Output of a DFT surrogate for materials that may not exist.

Task: estimate the ML-HSE06 hybrid DFT result for Lu$_4$Na$_8$K$_4$Sb$_7$As in P$\bar{3}$m1.
Answer: predicted direct gap E$_g$,dir with spin-orbit coupling included 1.2 eV

Q: What does ML-r2SCAN meta-GGA give for Hg$_2$Cs$_3$F$_7$ in I4/mmm?
A: The predicted direct gap E$_g$,dir with spin-orbit coupling included is 3.2 eV.

Task: estimate the ML-GW (G0W0 from r²SCAN) result for InLiCs$_2$P$_2$ in Ibam.
Answer: predicted direct gap E$_g$,dir with spin-orbit coupling included 2.3 eV

Q: What does ML-HSE06 hybrid DFT give for TlCoZrSe3 in P21/m?
A: The predicted direct gap E$_g$,dir with spin-orbit coupling included is 1.2 eV.

Q: What does ML-HSE06 hybrid DFT give for Ba$_2$SiTe$_4$ in Pnma?
A: The predicted direct gap E$_g$,dir with spin-orbit coupling included is 1.7 eV.

Q: What does ML-r2SCAN meta-GGA give for Tl3SrCd2F9 in P-3m1?
A: The predicted direct gap E$_g$,dir with spin-orbit coupling included is 4.4 eV.

Task: estimate the ML-r2SCAN meta-GGA result for V$_2$HfSrO$_8$ in C2/m.
Answer: predicted direct gap E$_g$,dir with spin-orbit coupling included 3.5 eV

Q: What does ML-r²SCAN+rVV10 give for C$_{16}$H$_{14}$Br$_2$N$_2$ in P2$_1$/c?
A: The predicted direct gap E$_g$,dir with spin-orbit coupling included is 3.2 eV.